Calculated results with some random noise added

hexagonal La2O3 (P-3m1), Y on La's site next to a vacancy of O; approximate HSE; (+2/+1) defect level above the top of the valence band: 4.08 eV
orthorhombic N2OSi2 (No. 36), N–vacancy complex (NO–VO); approximate HSE (remark: at or just beyond a band edge in HSE06); (−2/−3) defect level above the top of the valence band: 6.7 eV
AlN, Ca–vacancy complex (CaAl–VAl); approximate HSE (remark: Ca_Al–v_Al(+1) can rearrange into a lower defect; the host may rearrange around Ca_Al–v_Al(+1); the host may rearrange around Ca_Al–v_Al(0); Ca_Al–v_Al can rearrange into a lower defect); (+1/0) defect level above the top of the valence band: 0.88 eV
c-AsB, Be–vacancy complex (BeB–VB); approximate HSE (remark: at or just beyond a band edge in HSE06); (+1/0) defect level above the top of the valence band: -0.44 eV
HfO2 (Pca21), Ta on Hf's site next to Y on Hf's site; approximate HSE (remark: some electrons of Ta_Hf–Y_Hf(-3) may be the host's own; some electrons of Ta_Hf–Y_Hf(-4) may be the host's own); (−3/−4) defect level above the top of the valence band: 5.67 eV
monoclinic ZrO2 (P21/c), N on O's site next to Y on Zr's site; approximate HSE; (+3/+1) defect level above the top of the valence band: 1.85 eV
monoclinic ordered Hf0.5Zr0.5O2 (No. 7), Mg–vacancy complex (MgHf–VO), compositionally ordered alloy; approximate HSE; (−2/−4) defect level above the top of the valence band: 5.28 eV
2H-WS2 (P63/mmc), Mo on W's site next to a vacancy of W; approximate HSE (remark: Mo_W–v_W(-3) may not be converged); (−2/−3) defect level above the top of the valence band: 1.24 eV
cubic BN (No. 216), Be–vacancy complex (BeB–VB); approximate HSE (remark: Be_B–v_B(-3) may not be converged; Be_B–v_B can rearrange into a lower defect); (−2/−3) defect level above the top of the valence band: 3.03 eV
bromellite (BeO), missing Be atom (VBe); approximate HSE; (−1/−2) defect level above the top of the valence band: 2.22 eV
Si, Au–Ga complex (AuSi–GaSi); approximate HSE; (+1/0) defect level above the top of the valence band: 0.1 eV
GaN, Zn–vacancy complex (ZnGa–VGa); approximate HSE (remark: Zn_Ga–v_Ga(-4) may not be converged; Zn_Ga–v_Ga can rearrange into a lower defect); (−3/−4) defect level above the top of the valence band: 3.13 eV